Properties predicted by machine learning for real and hypothetical materials (not calculations):

With ML-HSE06, we obtain for Sr2ZnRuO5 (space group P-3, No. 147) a high-frequency relative permittivity of 5.0.

Calculations on CsLiCd3O4 (space group Cm, No. 8) with ML-HSE06 yield a high-frequency relative permittivity of 4.0.

Calculations on NaBaTiTaO6 (space group R3m, No. 160) with ML-r2SCAN yield an electronic dielectric permittivity ε_el (r2SCAN meta-GGA) of 5.1.

Calculations on CuFe2F6 (space group P42/mnm) with ML-HSE06 yield a high-frequency relative permittivity of 2.9.

With ML-r2SCAN, we obtain for MgBeZn3Se5 (space group Pm, No. 6) an electronic dielectric permittivity ε_el (r2SCAN meta-GGA) of 5.7.

Calculations on In3SiF7 (space group Cm) with ML-HSE06 yield a high-frequency relative permittivity of 3.6.

Calculations on MgCdSi2As4 (space group I-4, No. 82) with ML-HSE06 yield a high-frequency relative permittivity of 10.

With ML-r2SCANh, we obtain for Be26Si3P16 (space group C222, No. 21) a high-frequency relative permittivity of 10.

With ML-HSE06, on the structure from r2SCAN+rVV10, we obtain for germanium ditelluride (GeTe2) (space group I-42d, No. 122) an ε_∞ (HSE06) of 10.

With ML-r2SCAN, we obtain for YSc7W2N12 (space group P2/m, No. 10) a high-frequency relative permittivity of 10.

With ML-r2SCAN, we obtain for MgAl3(NO2)F12 (space group R-3m, No. 166) an electronic dielectric permittivity ε_el (r2SCAN meta-GGA) of 2.0.

With ML-HSE06, we obtain for Ba4La2NiNbO12 (space group C2/m, No. 12) a high-frequency relative permittivity of 4.9.

With ML-r2SCAN, we obtain for SrKZnIO6 (space group P-1) an electronic dielectric permittivity ε_el (r2SCAN meta-GGA) of 3.8.

With ML-HSE06, we obtain for MgAl2SiP4 (space group Cm, No. 8) a high-frequency relative permittivity of 7.3.

Calculations on SrMgGa2Ag2S6 (space group P312) with ML-r2SCAN yield an electronic dielectric permittivity ε_el (r2SCAN meta-GGA) of 5.6.

With ML-r2SCAN, we obtain for LiNbSe2 (space group P63/mmc, No. 194) an electronic dielectric permittivity ε_el (r2SCAN meta-GGA) of 13.